Compound  Space group  Case  Theory  Remark  Result
zinc in cobalt at 800 K  -  -  ML-r2SCAN meta-GGA  -  Gibbs free energy of grain boundary segregation -0.16 eV
a-ZrO₂ with a crystalline Ru₃Sc overlayer  -  -  ML-r2SCAN meta-GGA  a learned potential made the glass; this method failed a lab check  effective metal work function 3.99 eV
C13H12Cl2N4OBa  P-1  -  ML-r²SCAN+rVV10  -  CBM effective mass 7.0 mₑ
V₂MoSe₆  #12  -  ML-HSE06 hybrid DFT  -  estimated energy band gap 0.00 eV
stack with a mixed oxide of beryllium (75%) and tin (25%) between amorphous SiO₂ and amorphous HfO₂  -  -  ML-r2SCAN meta-GGA  a learned potential made the glass; this method failed a lab check; the HfO2 is largely crystalline  threshold-voltage change (ΔVTH) 0.064 V
Bi₂CaS₄  #12  -  ML-r2SCAN meta-GGA  -  compression modulus 29.1 GPa
Sr₃YMn₂O₈  #38  -  ML-r²SCAN+U  -  estimated energy band gap 0.00 eV
NbB in contact with CdS(101̄0)  -  -  ML-r²SCAN with HSE06 band edges  this method failed a lab check  φBn 0.20 eV
K₂TaNbO₆  #160  -  ML-r²SCAN, quasi-harmonic to first order  -  r2SCAN-calculated average linear thermal expansivity at T = 300 K 9.8 ppm/°C
melt-quenched amorphous zirconium-arsenic-tellurium-selenium (20 at.% Zr, 39 at.% As, 36 at.% Te and 5 at.% Se)  -  -  ML-r²SCAN with HSE06's shift  a learned potential made the glass; this method failed a lab check  estimated Tauc optical gap 1.01 eV
rhombohedral InSe(0001) contacted by C40 NbGe₂(0001)  -  -  ML-r²SCAN+rVV10 with HSE06 band edges  this method failed a lab check  φBn -0.13 eV
Mg₄Nb₂O₉  #165  W incorporated on the Nb sublattice (W_Nb)  ML-r²SCAN with HSE06 band edges  further charges may be stable  charge-state transition level (+1/0) referenced to the VBM 4.11 eV
K₃TlIn₂Br₆  #12  -  ML-HSE06 hybrid DFT  -  estimated energy band gap 3.48 eV
trigonal CaMg₂Bi₂(0001) on a monoclinic ScTaO₄(010) substrate  -  -  ML-r²SCAN+rVV10 with HSE06 band edges  -  valence-band edge of the film above that of the substrate 5.33 eV
In₄S₅  #12  N incorporated on the S sublattice (N_S), in the growth limit that most favours this defect  ML-r²SCAN+rVV10 with HSE06 band edges  further charges may be stable  E_form (EF at midgap) 2.28 eV
MgAl₂GeSb₃N  #31  -  ML-r²SCAN, without spin-orbit coupling, over all directions  -  CBM effective mass 0.260 mₑ
Hf2TaC  C2221  Hf and Ta on each other's sites, charge: 0  ML-r2SCAN meta-GGA  -  energy cost of swapping two nearby atoms 0.22 eV
BaS(PO₄)₂  #98  -  ML-r²SCAN+rVV10  -  compression modulus 49.9 GPa
Ta3Ru8Al5  P4/mmm  -  ML-r2SCAN meta-GGA  -  compression modulus 247 GPa
Ba(NO₃)Cl  #62  -  ML-HSE06 hybrid DFT  -  estimated energy band gap 5.09 eV
LaMnGa2  P4/mmm  (110) surface  ML-r2SCAN meta-GGA  -  work function φ 3.33 eV
Cs₂Hf₃O₆(O₂)  #12  -  ML-HSE06 hybrid DFT  -  E_f -2.80 eV atom⁻¹
Co2RhSe4  P-1  Rh and Co on each other's sites, charge: 0  ML-r²SCAN+rVV10  -  energy cost of swapping two nearby atoms 0.24 eV
barium trisulfide (BaS₃)  #113  F incorporated on the S sublattice (F_S)  ML-DD-RSH-CAM  further charges may be stable  charge-state transition level (+1/0) referenced to the VBM 0.53 eV
PtSeS  #205  -  ML-r²SCAN+rVV10  -  E_f -0.34 eV atom⁻¹
Co₃Ni₁₃  #38  (102) facet  ML-r²SCAN+rVV10  -  work function φ 4.87 eV
HfSe₂ monolayer on a VTe₂ electrode  -  -  ML-r²SCAN+rVV10  -  work of adhesion W_adh for rigid separation 0.27 J m-2
ZnGeAsP  Cc  Y on Zn's site  ML-r²SCAN with HSE06 band edges  further charges may be stable  charge-state transition level (0/−1) referenced to the VBM 1.52 eV
Ta₂B in contact with BP(110)  -  -  ML-r2SCAN meta-GGA  -  γ_int 1.89 J m-2
GaSb/GaAs₀.₅Sb₀.₅ heterostructure grown on InP(001)  -  -  ML-HSE06 + SOC  this method failed a lab check  valence-band edge of the first layer above that of the second layer 0.46 eV
AlAs/Hg₀.₃₇₅Zn₀.₆₂₅S heterostructure grown on GaAs(001)  -  -  ML-HSE06 + SOC  this method failed a lab check  valence-band edge of the first layer above that of the second layer 0.63 eV
HfK4Ca8  C2/m  -  ML-r2SCAN meta-GGA  -  modulus of rigidity 5.5 GPa